Learned estimates of DFT results for materials that may not exist (not simulated directly).

| formula | functional | remark | estimated Tauc bandgap Eg [eV] |
|---|---|---|---|
| 55Y2O3-45Sc2O3 glass (mol%) | ML-r2SCAN with HSE06's shift | a learned potential made the glass; this method failed a lab check | 5.35 |
| amorphous Ti50Hf32B18 oxide | ML-r2SCAN with HSE06's shift | a learned potential made the glass; this method failed a lab check | 4.18 |